Crystal  Symmetry  Case  Method  Enthalpy of solution from the pure element [eV]
Ru  P63/mmc, no. 194  dilute Si dopant  ML-r2SCAN meta-GGA  -0.5